Task: estimate the ML-DFT-r2SCAN result for a dilute P solute in W [Pm-3n].
Answer: enthalpy of solution from the pure element 0.88 eV

Task: estimate the ML-DFT-r2SCAN result for the dilute limit of Ru doping in gold.
Answer: enthalpy of solution from the pure element 1.41 eV

Q: What does ML-r²SCAN+rVV10 give for the dilute limit of Mg doping in bismuth [R-3m]?
A: The enthalpy of solution from the pure element is 0.38 eV.

Q: What does ML-DFT-r2SCAN give for the dilute limit of Cu doping in manganese [Im-3m]?
A: The enthalpy of solution from the pure element is 0.10 eV.

Q: What does ML-DFT-r2SCAN give for the dilute limit of Zn doping in titanium [P63/mmc]?
A: The enthalpy of solution from the pure element is -0.25 eV.

Q: What does ML-DFT-r2SCAN give for the dilute limit of La doping in hafnium [P63/mmc]?
A: The enthalpy of solution from the pure element is 1.15 eV.

Q: What does ML-DFT-r2SCAN give for the dilute limit of V doping in platinum?
A: The enthalpy of solution from the pure element is -2.62 eV.